Machine-learning estimates for materials that may not exist (not calculations):

Compound	Symmetry	System	Theory	Remark	Result
tetragonal CsDySe4 (cesium dysprosium selenide)	P4/nbm, no. 125	v_{Cs} defect	ML-r2SCAN+rVV10 with HSE06 band edges	further charges may be stable; 4f levels left out	E(0/−1) - E_VBM 0.04 eV
monoclinic ZrRhSb (zirconium rhodium antimonide)	Pc, no. 7	-	ML-r2SCAN	-	average lattice thermal conductivity κ_L at room temperature without isotope scattering (Boltzmann transport equation, r2SCAN) 14.0 W/(m K)
amorphous Si0.85Ca0.15OxNy (N/(N+O) = 0.89)	-	-	ML-r2SCAN+rVV10	a learned potential made the glass	formation energy -1.35 eV/atom
amorphous Ta0.58Si0.26Zr0.08Al0.08O2.25	-	-	ML-r2SCAN with HSE06's shift	a learned potential made the glass; this method failed a lab check	predicted Tauc-plot optical bandgap 4.91 eV
triclinic Se12H32S2Si4	P-1, no. 2	-	ML-HSE06	-	predicted band gap 4.15 eV
orthorhombic Dy2CuGe6 (dysprosium copper germanide)	Amm2, no. 38	-	ML-r2SCAN, quasi-harmonic to first order	-	average linear CTE at room temperature (r2SCAN) 13.4 10⁻⁶/K
I41md NbP(001) on I41/a BaAu2O4(112)	-	-	ML-r2SCAN+rVV10 with HSE06 band edges	this method failed a lab check	Schottky barrier Φ_n 1.19 eV
tetragonal Ni4Zr4P (nickel zirconium phosphide)	I4/mmm, no. 139	-	ML-r2SCAN	-	incompressibility 155 GPa
cubic TlAl3As4 (thallium aluminum arsenide)	P-43m, no. 215	interstitial aluminum diffusion, ion charge: 3, path: the easiest	ML-r2SCAN on a learned potential's paths	-	diffusion energy barrier 1.30 eV
WSe2	P63/mmc	Sb on W's site	ML-HSE06	further charges may be stable	E(0/−1) - E_VBM 0.67 eV
Ba4P2Se	Cc	neutral Se vacancy, Se-rich	ML-r2SCAN	-	ΔE_f 4.83 eV
orthorhombic TlInSiS4	Pnma, no. 62	-	ML-r2SCAN+rVV10	without LO-TO splitting	ω_max(Γ) 566 cm-1